# Neural-network predictions for possibly hypothetical materials

[ML-r2SCAN] ZrTi₃Te₆ (zirconium titanium telluride) (R3̄): product of resistivity and electron mean free path along the most favourable axis = 40.1 ×10⁻¹⁶ Ω m²
[ML-r2SCAN] Sr₂Ir₁₂As₇ (strontium iridium arsenide) (P6̄): product of resistivity and electron mean free path along the most favourable axis = 20.7 ×10⁻¹⁶ Ω m²
[ML-r2SCAN+rVV10] Cs₆AlTe₆Ir₄S₆ (Imm2): product of resistivity and electron mean free path along the most favourable axis = 63.0 ×10⁻¹⁶ Ω m²
[ML-r2SCAN] intermetallic NbRh₂Ir (P4/mmm): product of resistivity and electron mean free path along the most favourable axis = 9.8 ×10⁻¹⁶ Ω m²
[ML-r2SCAN] LaRhN₂ (lanthanum rhodium nitride) (Amm2): product of resistivity and electron mean free path along the most favourable axis = 17.8 ×10⁻¹⁶ Ω m²
[ML-r2SCAN] intermetallic CrCo₅Pd₄ (I4̄2m): product of resistivity and electron mean free path along the most favourable axis = 9.3 ×10⁻¹⁶ Ω m²
[ML-r2SCAN] AgSb₄Co₅ (I4/mmm): product of resistivity and electron mean free path along the most favourable axis = 13.4 ×10⁻¹⁶ Ω m²
[ML-r2SCAN] Mn8ZnGa2 (P-1): product of resistivity and electron mean free path along the most favourable axis = 17.7 ×10⁻¹⁶ Ω m²
[ML-r2SCAN] intermetallic Ti₂WZn (P4/mmm): product of resistivity and electron mean free path along the most favourable axis = 8.5 ×10⁻¹⁶ Ω m²
[ML-r2SCAN] LaGaAg₃PdPt₄ (P4̄m2): product of resistivity and electron mean free path along the most favourable axis = 15.3 ×10⁻¹⁶ Ω m²
[ML-r2SCAN] Ca₂FeCo₃Ge₄ (calcium iron cobalt germanide) (P4̄m2): product of resistivity and electron mean free path along the most favourable axis = 20.1 ×10⁻¹⁶ Ω m²
[ML-r2SCAN] NbNi₄P₂ (niobium nickel phosphide) (P4₂/mnm): product of resistivity and electron mean free path along the most favourable axis = 12.1 ×10⁻¹⁶ Ω m²
[ML-r2SCAN] intermetallic MnPt₅ (Cmmm): product of resistivity and electron mean free path along the most favourable axis = 7.9 ×10⁻¹⁶ Ω m²
[ML-r2SCAN] NbSeIn2Si (I4mm): product of resistivity and electron mean free path along the most favourable axis = 15.8 ×10⁻¹⁶ Ω m²
[ML-r2SCAN] CaFeCo₅Si₂Ni₉ (P2/m): product of resistivity and electron mean free path along the most favourable axis = 11.4 ×10⁻¹⁶ Ω m²
[ML-r2SCAN] intermetallic Cu₃V₄Ga₂ (P1̄): product of resistivity and electron mean free path along the most favourable axis = 15.5 ×10⁻¹⁶ Ω m²
[ML-r2SCAN+rVV10] Sr₂PtN (strontium platinum nitride) (P4/mmm): product of resistivity and electron mean free path along the most favourable axis = 10.3 ×10⁻¹⁶ Ω m²
[ML-r2SCAN] intermetallic HfPd₂Ga₂ (Pmmn): product of resistivity and electron mean free path along the most favourable axis = 10.4 ×10⁻¹⁶ Ω m²
[ML-r2SCAN] Hf₃PdO (hafnium palladium oxide) (Cmcm): product of resistivity and electron mean free path along the most favourable axis = 11.3 ×10⁻¹⁶ Ω m²
[ML-r2SCAN] intermetallic NiFe₃ (P6₃/mmc): product of resistivity and electron mean free path along the most favourable axis = 7.7 ×10⁻¹⁶ Ω m²
[ML-r2SCAN] intermetallic V₂In₃Cu₁₅Rh₄₀ (Pmmm): product of resistivity and electron mean free path along the most favourable axis = 8.4 ×10⁻¹⁶ Ω m²
[ML-r2SCAN] Sr4Mg9Ti3BRh4 (P63/mmc): product of resistivity and electron mean free path along the most favourable axis = 23.0 ×10⁻¹⁶ Ω m²
[ML-r2SCAN] intermetallic Ti₂Cu₇ (Cmcm): product of resistivity and electron mean free path along the most favourable axis = 12.7 ×10⁻¹⁶ Ω m²
[ML-r2SCAN] PtCu2 (P-1): product of resistivity and electron mean free path along the most favourable axis = 9.1 ×10⁻¹⁶ Ω m²
[ML-r2SCAN] Pd4AuSi3 (Pmm2): product of resistivity and electron mean free path along the most favourable axis = 12.7 ×10⁻¹⁶ Ω m²
[ML-r2SCAN+U] NiAmAtO6 (P312): product of resistivity and electron mean free path along the most favourable axis = 136 ×10⁻¹⁶ Ω m²
[ML-r2SCAN] Ga2CuAl3 (P-3m1): product of resistivity and electron mean free path along the most favourable axis = 7.2 ×10⁻¹⁶ Ω m²
[ML-r2SCAN] Y₆PtS₅ (yttrium platinum sulfide) (Amm2): product of resistivity and electron mean free path along the most favourable axis = 33.0 ×10⁻¹⁶ Ω m²
[ML-r2SCAN] intermetallic V₂Ni₂Pt (Immm): product of resistivity and electron mean free path along the most favourable axis = 7.7 ×10⁻¹⁶ Ω m²
[ML-r2SCAN] MnCr₂Co₆Ir₂Rh (R3m): product of resistivity and electron mean free path along the most favourable axis = 10.5 ×10⁻¹⁶ Ω m²
[ML-r2SCAN+rVV10] intermetallic Ba₂Ga₂Bi₅ (P4/mmm): product of resistivity and electron mean free path along the most favourable axis = 14.6 ×10⁻¹⁶ Ω m²
[ML-r2SCAN] YScAs (yttrium scandium arsenide) (P6₃/mmc): product of resistivity and electron mean free path along the most favourable axis = 16.4 ×10⁻¹⁶ Ω m²